Machine-learning estimates, not calculations

cubic Y2O3 (Ia-3), Sb on Y's site next to a vacancy of Y by ML-hybrid DFT (HSE06) → binding energy (positive if they attract) (between neutral defects) 4.24 eV
4H-carborundum, magnesium–lithium defect pair (Mg_Si–Li_i) by estimated hybrid DFT (HSE06) → binding energy (positive if they attract) (Fermi level at mid-gap) 1.63 eV